crystal; space group; method; bulk modulus B [GPa]
triclinic C13H14N2; #2; ML-r2SCAN+rVV10; 11.5
orthorhombic Li3V3B4; #38; ML-r2SCAN meta-GGA; 78